These calculated values have been blurred a little, so none is exact

Compound	Space group	System	Theory	Remark	Result
α-BeO	-	1NN complex of the B-on-Be substitution with F occupying one O site	approximate HSE06	B_Be–F_O can rearrange into a lower defect	binding energy (positive if they attract) (B_Be(-1) + F_O(+1) → B_Be–F_O(0)) 1.57 eV
zinc-blende GaAs	-	nearest-neighbour configuration of Mg substituting for Ga and B substituting for Ga	approximate HSE06	-	binding energy (positive if they attract) (between neutral defects) -0.06 eV
α-GaN	-	As on N's site next to Be on Ga's site	approximate HSE06	As_N–Be_Ga can rearrange into a lower defect	0/-1 transition level relative to the CBM (downward) 2.38 eV
4H-SiC	-	S_C-S_C pair	approximate HSE06	-	binding energy for all-neutral constituents -0.06 eV
zinc-blende InP	-	In vacancy beside Si substituting for In	approximate HSE06	Si_In–v_In can rearrange into a lower defect; v_In can rearrange into a lower defect	binding energy (positive if they attract) (Si_In(+1) + v_In(-1) → Si_In–v_In(0)) -0.05 eV
baddeleyite-type HfO2	-	Al_Hf-Nb_Hf pair	approximate HSE06	-	location of ε(+1/0) above the valence band edge 1.12 eV
α-Al2O3	-	Zn_Al-V_Al pair	approximate HSE06	Zn_Al–v_Al(0) can rearrange into a lower defect; Zn_Al–v_Al can rearrange into a lower defect	0/-1 charge-state transition energy above the VBM 1.57 eV
LaAlO3	-	interstitial Mn atom [0], rhombohedral, unpaired electrons: 1	approximate r2SCAN	-	long-range migration barrier (along [1 2 -1]) 1.98 eV
cubic CdTe	-	first-neighbour pair formed by the Cl-on-Te substitution and Cl at a site normally held by Te	approximate HSE06	the host may rearrange around Cl_Te–Cl_Te(0)	binding energy of the pair in charge state 0 0.27 eV
silicon	-	C on the Si site next to Sn at a Si site	approximate HSE06	-	fixed-charge binding energy for C_Si(0) + Sn_Si(0) → C_Si–Sn_Si(0) 0 eV
tetragonal SrTiO3	-	Fe_Ti-V_O pair	approximate HSE06	sensitive to the host's soft mode; the perfect host can distort, which the reference lacks	binding energy, neutral complex from neutral partners 3.17 eV
monoclinic ZrO2	-	1NN complex of Ge on the Zr sublattice with an empty O lattice site	approximate HSE06	-	charge-neutral pair binding energy 2.17 eV
α-quartz SiO2	-	complex of a vacancy on the O sublattice and the H_i defect at nearest-neighbour separation	approximate HSE06	-	equilibrium binding energy at the conduction band's bottom 0.59 eV
bixbyite Y2O3	-	F_O–V_O pair, q = +1	approximate r2SCAN	-	long-range migration barrier (in all three dimensions) 2.32 eV
2H-AlN	-	nearest-neighbor pair of S at a N site and Hf replacing an Al atom	approximate HSE06	-	thermodynamic charge transition level (+2/+1) from the valence band 3.74 eV
rutile TiO2	P42/mnm	missing Ti atom	approximate HSE06	sensitive to the host's soft mode; the host may rearrange around v_Ti(0)	0/-4 thermodynamic level (from VBM) 1.02 eV
HfSiO4	I41/amd	nearest-neighbor pair of a missing oxygen atom and an yttrium atom occupying a hafnium site	approximate HSE06	-	binding energy (positive if they attract) (between neutral defects) 3.46 eV
bcc W	-	Ag on W moving with a neighbouring V_W	approximate r2SCAN	-	migration barrier (in all three dimensions) 2.33 eV
wurtzite ZnO	P63mc	N_O-Li_i pair	approximate HSE06	-	+1/0 charge-state transition energy above the VBM 0.18 eV
monoclinic Ga2O3	-	C on O's site next to Ca on Ga's site	approximate HSE06	the host may rearrange around C_O–Ca_Ga(+3); C_O–Ca_Ga(+3) may not be converged; the host may rearrange around C_O–Ca_Ga(+1)	distance of the +3/+1 level below the conduction band 1.85 eV
bixbyite In2O3	-	complex of the In vacancy and a F atom at an interstitial site	approximate HSE06	v_In–F_i(0) can rearrange into a lower defect; the host may rearrange around v_In–F_i(0); v_In–F_i(-2) can rearrange into a lower defect; the host may rearrange around v_In–F_i(-2); v_In–F_i can rearrange into a lower defect	transition level above valence band (0/-2) 2.15 eV
zinc-blende ZnSe	F-43m	vacancy of Se next to interstitial H	approximate HSE06	at or just beyond a band edge in HSE06	ε(+3/+1) − E_V 0.36 eV
diamond	-	N on C's site next to P on C's site	approximate HSE06	-	binding energy for N_C(+1) + P_C(+1) → N_C–P_C(+2) -0.79 eV
zinc-blende SiGe	-	Sn on Ge's site next to a vacancy of Si, an ordered alloy	approximate HSE06	-	ε(0/-1) − E_V 0.61 eV